All results below come from a machine-learned surrogate that estimates what the named method would give; none is a calculation or measurement. Some random noise has been added.

If you need the segregation energy (minimum dopant energy over interface sites minus its energy within the semiconductor) for LaGe on Si (111) with one Nb atom in an interstitial position at the interface (remark: an idealized interface), surrogate r²SCAN gives about -1.5 eV.
Property: dopant segregation energy (best interface site relative to the semiconductor interior, negative if the interface is preferred); system: Al at a site normally held by Si at the SiGe₃ (001) face beneath a layer of a-Tm₀.₇Al₀.₃O₀.₉₁N₀.₃₉ (remark: an idealized interface; a learned potential made the glass); surrogate r²SCAN value: 0.1 eV.
The short answer is that the surrogate r²SCAN bulk-to-interface segregation energy for the Na_i defect at the Ge (111) face beneath a layer of In (remark: an idealized interface) is -1.07 eV.
Surrogate r²SCAN puts the segregation energy per atom (most stable interface position minus a position inside the semiconductor) for N on the Si sublattice sitting between the Y film and the Si (110) surface (remark: an idealized interface) at -2.45 eV.
If surrogate r²SCAN is used for NiAs₂ on Ge (001) with a single C interstitial at the interface (remark: an idealized interface), the resulting minimum segregation energy (interface minus semiconductor interior, at the most favourable site) is -2.0 eV.
If surrogate r²SCAN is used for an interstitial C atom sitting between the a-SiO₁.₂₂N₀.₅₂ film and the SiGe (001) surface (remark: an idealized interface; a learned potential made the glass), the resulting interface segregation energy (lowest-energy interface site minus semiconductor bulk site) is about -1.2 eV.
The entry for a single Pt interstitial at the ScB₁₂ (relaxed from COD 1511397)/Si (001) interface (remark: an idealized interface) records the surrogate r²SCAN segregation energy per dopant atom as -2.3 eV.
The entry for an extra Nb atom between lattice sites at the a-Zn₀.₇Zr₀.₃O₁.₃/Si (001) interface (remark: an idealized interface; a learned potential made the glass) records the surrogate r²SCAN interfacial segregation energy (energy at the preferred interface site, taking the semiconductor interior as zero) as -0.90 eV.
Entry for substitutional Sb on the Si site at the boundary between Si (001) and a film of WGe₂ (remark: an idealized interface): surrogate r²SCAN best-site segregation energy (interface minus semiconductor interior) = -1.0 eV.
Density functional theory with surrogate r²SCAN puts the dopant segregation energy (best interface site relative to the semiconductor interior, negative if the interface is preferred) for an extra Li atom between lattice sites at the interface of SiGe (001) with an overlayer of a-La₀.₆Sc₀.₄O₁.₅ (remark: an idealized interface; a learned potential made the glass) at -1.1 eV.
The predicted segregation energy for substitutional S on the Si site at the plane of contact between Mg (hcp) and SiGe (001) (remark: an idealized interface), using surrogate r²SCAN, is -4.6 eV.
Using surrogate r²SCAN, we find that the interfacial segregation energy (energy at the preferred interface site, taking the semiconductor interior as zero) for an interface between V₃Si and Ge (001) containing the Li interstitial (remark: an idealized interface) is -1.41 eV.
Applied to the C interstitial at an interface site in the YSi/SiGe (110) stack (remark: an idealized interface), surrogate r²SCAN gives the best-site segregation energy as about -2.0 eV.
The surrogate r²SCAN number for the bulk-to-interface segregation energy of S at an interstitial site at the interface of Ge (111) with an overlayer of TaGe₂ (CrSi2 type) (remark: an idealized interface) is about -2.9 eV.
If surrogate r²SCAN is used for the ScRu/Si (001) heterointerface hosting substitutional Ga on the Si site (remark: an idealized interface), the resulting solute segregation energy (energy with the dopant at its preferred interface site less that with it in the semiconductor) is about -0.54 eV.
At the surrogate r²SCAN level, the interface segregation energy for one C atom in place of a host Ge atom at an interface site in the Zr₅Ge₃ (Mn5Si3 type)/Ge (110) stack (remark: an idealized interface) is -2.2 eV.
In the case of the Pd interstitial at the YPt₃ (relaxed from COD 1537937)/Ge (001) interface (remark: an idealized interface), the segregation energy (negative when the best interface site is more stable than a site inside the semiconductor) from surrogate r²SCAN is about -1.09 eV.
We report the surrogate r²SCAN segregation energy (dopant energy at the best interface site minus that inside the semiconductor) for the LaZn₅/Ge (001) interface with substitutional C on the Ge site (remark: an idealized interface) as about -0.32 eV.
